According to ML-DFT (r2SCAN), Mg2Ni3Al (R-3m) has a least unscreened plasma energy over polarisations of 3.39 eV. At the ML-DFT (r2SCAN) level, Co5Ni5Sn2Bi2 (P6_3/mmc) shows a least unscreened plasma energy over polarisations of 2.87 eV. According to ML-DFT (r2SCAN), Ba3ScTe2S9 (P-3m1) has a least unscreened plasma energy over polarisations of 1.26 eV. According to ML-DFT (r2SCAN), Sr2VAgN (P4/mmm) has a least unscreened plasma energy over polarisations of 2.24 eV.